Neural-network predictions:

## CuGeON (Pmc21, #26), Zn-for-Cu substitution (ZnCu)
an ML model of the study of a defect (r2SCAN, against HSE06's band edges) results
remark: further charges may be stable
ΔEf of the defect at midgap under optimal growth conditions for its formation: 1.32 eV

## LaCu6Sn2 (P4/mmm, #123), (112) surface
ML-r²SCAN results
energy of nitrogen adsorption with the regularized-restored SCAN (r²SCAN) functional: -0.03 eV